Properties predicted by machine learning.

Calculations on Ca₆Cr₂RhW₃O₁₈ (P2₁/c) with ML-DFT-HSE06 yield a predicted energy band gap of 1.03 eV. Calculations on Cu₂ZrTeS₂ (C2/m) with ML-DFT-HSE06 yield a predicted energy band gap of 0.70 eV. With ML-DD-r2SCANH with spin-orbit coupling, we obtain for NaCl (P63/mmc) a predicted energy band gap of 8.79 eV. With ML-HSE06 with spin-orbit coupling, we obtain for Ba₃(AsO₄)₂ (barium arsenate) (R3̄m) a predicted energy band gap of 6.27 eV. With ML-DFT-HSE06, we obtain for La4Ti9Si4O30 (C2/m) a predicted energy band gap of 1.00 eV. With ML-DFT-HSE06, we obtain for Cu₂B₃Ti(PTe₄)₆ (P1) a predicted energy band gap of 0.33 eV. Calculations on CdGaSiAs₃ (C222₁) with ML-HSEsol yield a predicted energy band gap of 1.37 eV. Calculations on Pt₂SeS (I4₁22) with ML-GW (G₀W₀@r2SCAN) yield a predicted energy band gap of 1.22 eV. Calculations on Ag8Al8TeS15 (C2) with ML-DFT-HSE06 yield a predicted energy band gap of 2.86 eV. With ML-DFT-HSE06, we obtain for Zn3BePoTe3 (R3m) a predicted energy band gap of 2.01 eV. With ML-DFT-HSE06, we obtain for Tl₄Ag₃OsSe₂₄ (I4̄2m) a predicted energy band gap of 0.07 eV. With ML-DFT-HSE06, we obtain for K₂Rb₃P₅Pb₅S₂₀ (C2) a predicted energy band gap of 3.09 eV. With ML-DFT-HSE06, we obtain for Ba₂Mg₃GaSn₄ (P4̄m2) a predicted energy band gap of 0.00 eV. Calculations on Fr₃La₂YSe₆ (C2/m) with ML-DFT-HSE06 yield a predicted energy band gap of 2.84 eV. With ML-DFT-HSE06, we obtain for Mg₂GeSiAs₄ (I4̄) a predicted energy band gap of 1.79 eV. With ML-DFT-HSE06, we obtain for NaPbYWO₆ (F4̄3m) a predicted energy band gap of 3.33 eV.